Estimated by a model fitted to DFT

I4/mmm K2HgO2(001) grown on Pnma YScO3(100) by surrogate r2SCAN+rVV10 -> work of separation 0.39 J/m^2
R-3m NaTmS2(10-14) on P4/nmm ThOS(001) by surrogate r2SCAN+rVV10 -> work of separation 1 J/m^2
Ni(111)/ZnF2(110) by surrogate r2SCAN+rVV10 (remark: this method failed a lab check: a work of adhesion's change between two substrates) -> work of separation 0.83 J/m^2
I-42d CuAlS2(110) grown on P2/c Lu2WO6(001) by surrogate r2SCAN+rVV10 -> work of separation 1.59 J/m^2